Estimated by a model fitted to DFT

Task: estimate the ML-estimated HSE06 result for O-site P with an adjacent O vacancy in charge state +1 in Ga2O3 in C2/m (β-phase).
Answer: migration energy 2.42 eV